Approximate values: calculated results with some random noise added.

Result for a complex of a C-on-O substitution and a P-on-Si substitution (C<sub>O</sub>–P<sub>Si</sub>) in quartz (SiO<sub>2</sub>) (P3<sub>2</sub>21, #154), approximate hybrid DFT (HSE06) level, binding energy (positive if they attract) (between neutral defects): about 3.79 eV.
[approximate hybrid DFT (HSE06)] The binding energy (positive if they attract) (between neutral defects) for a complex of a Nb-on-Hf substitution and a Sn-on-Hf substitution (Nb<sub>Hf</sub>–Sn<sub>Hf</sub>) in baddeleyite-type HfO<sub>2</sub> is 0.14 eV.
The predicted binding energy (positive if they attract) (between neutral defects) for a vacancy of Ge next to interstitial O in zinc-blende SiGe (F-43m, an ordered alloy) (remark: v_Ge–O_i can rearrange into a lower defect; v_Ge(0) can rearrange into a lower defect), using approximate hybrid DFT (HSE06), is about 1.95 eV.
Our approximate hybrid DFT (HSE06) estimate of the binding energy (positive if they attract) (between neutral defects) for a complex of a P-on-N substitution and a S-on-N substitution (P<sub>N</sub>–S<sub>N</sub>) in hexagonal GaN is 0.11 eV.
We consider C on O's site next to Mg on Ga's site in beta-Ga2O3 (C2/m), for which the approximate hybrid DFT (HSE06) binding energy (positive if they attract) (between neutral defects) is about 1.26 eV.
This section concerns a complex of a Sc-on-Ga substitution and interstitial F (Sc<sub>Ga</sub>–F<sub>i</sub>) in wurtzite GaN (P6<sub>3</sub>mc, #186) (remark: Sc_Ga–F_i can rearrange into a lower defect; F_i can rearrange into a lower defect), whose binding energy (positive if they attract) (between neutral defects) in approximate hybrid DFT (HSE06) is 0.8 eV.
Estimated binding energy (positive if they attract) (between neutral defects) for a complex of a Cl-on-Se substitution and a W-site vacancy (Cl<sub>Se</sub>–V<sub>W</sub>) in 2H-WSe<sub>2</sub> (approximate hybrid DFT (HSE06)): about 2.6 eV.
In this work, the binding energy (positive if they attract) (between neutral defects) for a complex of a Mg-on-In substitution and a Zn-on-In substitution (Mg<sub>In</sub>–Zn<sub>In</sub>) in bixbyite In<sub>2</sub>O<sub>3</sub> at the approximate hybrid DFT (HSE06) level is about 1.20 eV.
Property: binding energy (positive if they attract) (between neutral defects); system: a complex of a Be-on-Ga substitution and a Fe-on-Ga substitution (Be<sub>Ga</sub>–Fe<sub>Ga</sub>) in alpha-GaN; approximate hybrid DFT (HSE06) value: 0.25 eV.
For a complex of N at a substitutional site and the vacancy (N<sub>C</sub>–V<sub>C</sub>) in C (Fd-3m, #227), approximate hybrid DFT (HSE06) gives the binding energy (positive if they attract) (between neutral defects) as about 5.24 eV.
As for a complex of an Al-on-Si substitution and a Ti-on-Si substitution (Al<sub>Si</sub>–Ti<sub>Si</sub>) in 4H-SiC (remark: a level of Al_Si(0) may be missing), the binding energy (positive if they attract) (between neutral defects) with approximate hybrid DFT (HSE06) comes out at about -0.05 eV.
Next is a complex of an In-on-Ga substitution and a Li-on-Ga substitution (In<sub>Ga</sub>–Li<sub>Ga</sub>) in hexagonal GaN, where approximate hybrid DFT (HSE06) puts the binding energy (positive if they attract) (between neutral defects) at about 0.08 eV.
What does approximate hybrid DFT (HSE06) give for the binding energy (positive if they attract) (between neutral defects) of a complex of an Y-on-La substitution and a native O interstitial (Y<sub>La</sub>–O<sub>i</sub>) in hexagonal La<sub>2</sub>O<sub>3</sub> (P-3m1, #164)? about 0.68 eV.
When a complex of a Zr-site vacancy and interstitial H (V<sub>Zr</sub>–H<sub>i</sub>) in ZrSiO<sub>4</sub> (I4<sub>1</sub>/amd, #141) (remark: the host may rearrange around v_Zr–H_i(0); the host may rearrange around v_Zr(0)) is treated with approximate hybrid DFT (HSE06), the binding energy (positive if they attract) (between neutral defects) is about 6.89 eV.
